{"compound": "Lu6MnAl2", "space_group": "P-62m", "method": "ML-DFT-r2SCAN", "elastic constant (C12) [GPa]": 37}
{"compound": "Y2PdS", "space_group": "Cmcm", "method": "ML-DFT-r2SCAN", "elastic constant (C12) [GPa]": 52}
{"compound": "HgRhS2", "space_group": "P-4m2", "method": "ML-DFT-r2SCAN", "elastic constant (C12) [GPa]": 59}
{"compound": "Zr3Sc2Te4S8", "space_group": "C2", "method": "ML-r²SCAN+rVV10", "elastic constant (C12) [GPa]": 21}
{"compound": "Sr2Ca2Zn", "space_group": "I4/mmm", "method": "ML-DFT-r2SCAN", "elastic constant (C12) [GPa]": 9}
{"compound": "Y(SeH)Se", "space_group": "Pmn21", "method": "ML-r²SCAN+rVV10", "elastic constant (C12) [GPa]": 22}
{"compound": "BaSrP4O12", "space_group": "P212121", "method": "ML-DFT-r2SCAN", "elastic constant (C12) [GPa]": 28}
{"compound": "BaLaAg2", "space_group": "Imm2", "method": "ML-DFT-r2SCAN", "elastic constant (C12) [GPa]": 26}
{"compound": "ZrIrPtZn", "space_group": "I-4m2", "method": "ML-DFT-r2SCAN", "elastic constant (C12) [GPa]": 181}
{"compound": "Ca4GaSnN2", "space_group": "Amm2", "method": "ML-DFT-r2SCAN", "elastic constant (C12) [GPa]": 32}
{"compound": "ScZrAuSb", "space_group": "F-43m", "method": "ML-DFT-r2SCAN", "elastic constant (C12) [GPa]": 104}
{"compound": "BaYPd12", "space_group": "P4/mbm", "method": "ML-DFT-r2SCAN", "elastic constant (C12) [GPa]": 106}
{"compound": "Sc2Ga3", "space_group": "Fdd2", "method": "ML-DFT-r2SCAN", "elastic constant (C12) [GPa]": 52}
{"compound": "ScPO3S", "space_group": "P-1", "method": "ML-r²SCAN+rVV10", "elastic constant (C12) [GPa]": 34}
{"compound": "PbSe2", "space_group": "Fd-3m", "method": "ML-r²SCAN+rVV10", "elastic constant (C12) [GPa]": 35}
{"compound": "AlSn2Se4", "space_group": "Fd-3m", "method": "ML-DFT-r2SCAN", "elastic constant (C12) [GPa]": 48}
{"compound": "Eu4BiAsP4N4", "space_group": "P3m1", "method": "ML-DFT-r2SCAN", "elastic constant (C12) [GPa]": 40}
{"compound": "Eu2Zn2P3", "space_group": "C2/m", "method": "ML-DFT-r2SCAN", "elastic constant (C12) [GPa]": 31}
{"compound": "La2NiZrS6", "space_group": "P21/c", "method": "ML-DFT-r2SCAN", "elastic constant (C12) [GPa]": 59}
{"compound": "K3Pa4GaAu8Se9", "space_group": "C2/m", "method": "ML-DFT-r2SCAN", "elastic constant (C12) [GPa]": 28}
{"compound": "Mg10Zn6In5Ni4Rh6", "space_group": "P1", "method": "ML-DFT-r2SCAN", "elastic constant (C12) [GPa]": 78}
{"compound": "Hf3Te", "space_group": "P4/nmm", "method": "ML-r²SCAN+rVV10", "elastic constant (C12) [GPa]": 69}
{"compound": "Ti2Cu5Sn4", "space_group": "C2/m", "method": "ML-DFT-r2SCAN", "elastic constant (C12) [GPa]": 72}
{"compound": "PtMo2Se4Mn2", "space_group": "Pc", "method": "ML-r²SCAN+rVV10", "elastic constant (C12) [GPa]": 34}